Estimates, from a fitted model

Columns: ML-estimated band gap E_g [eV]; ML-estimated enthalpy of formation [eV atom⁻¹]; ML-estimated θ_D [K]; ML-estimated volume per atom [Å³]; ML-estimated Youngs modulus [GPa]
Na3Cr2P3Se12 [P21/c] 1.25, -0.60, 183, 25.4, 27.9
Y0.3Gd0.7CuMo2O8 2.01, -2.26, 342, 14.33, 83
Rb2HClO 5.16, -1.71, 179, 23.9, 21.0
Mg2Zn0.15Cu0.85O2Cl2 2.51, -2.16, 375, 14.79, 81
W0.1Cr0.9TaO4 2.53, -2.78, 517, 10.95, 275
Bi2O6Se0.1S0.9 3.38, -1.41, 272, 13.84, 83
Te5Si4 1.49, -0.13, 169, 30.1, 31.3
Cu12Ce4Br13 2.12, -1.08, 183, 23.7, 41.3
Pr0.5Nd0.5VO4 3.33, -3.13, 381, 14.43, 112
Ga0.31In0.69P [F-43m] 1.72, -0.40, 334, 23.7, 98
RbI3 (rubidium triiodide) 1.69, -0.86, 91.2, 45.6, 10.1
MgCr4S7 1.27, -1.01, 379, 18.07, 96
As0.88Bi0.12SI 1.83, -0.22, 151, 29.0, 25.3
Ag3Sb0.6As0.4S3 1.91, -0.18, 133, 21.6, 19.8
Ba0.85Ca0.15O 4.17, -2.92, 304, 19.95, 101
Cd2.4Mn1.6As2Br3 1.92, -0.69, 167, 26.3, 36.4
Li0.6Na0.4VO3 2.95, -2.41, 402, 12.78, 58
Bi0.92Sb0.08OF [P4/nmm] 3.56, -1.86, 229, 14.80, 77
Cs2ZnGe2.85Sn0.15S8 3.17, -0.88, 204, 27.6, 30.8
KSbS2Cl8 2.73, -0.85, 161, 28.2, 15.9
Na2In2SiTe6 1.76, -0.55, 140, 33.7, 22.2
Bi2Te0.65Se2.35 0.27, -0.26, 176, 29.7, 50.1
Sc2Ba3O6 4.03, -3.41, 360, 16.77, 125
ZnHg2O3 2.15, -0.85, 180, 14.43, 52